Surrogate-model predictions

Task: estimate the ML-predicted HSE result for the Zr_Ga–Ge_Ga pair in wurtzite GaN [P6_3mc, no. 186] (remark: shallow levels aren't counted).
Answer: transition level above valence band (+2/+1) 3.16 eV

Q: What does ML-predicted HSE give for the V_O–V_O pair in monoclinic ZrO2 [P2_1/c, no. 14] (remark: shallow levels aren't counted)?
A: The transition level above valence band (-1/-2) is 5.05 eV.

Task: estimate the ML-predicted HSE result for Br on N's site next to a vacancy of Si in β-Si3N4 [P63/m] (remark: shallow levels aren't counted).
Answer: transition level above valence band (+1/0) 1.15 eV

Q: What does ML-predicted HSE give for the I_C–As_C pair in 4H-SiC (remark: shallow levels aren't counted)?
A: The transition level above valence band (+1/0) is 2.5 eV.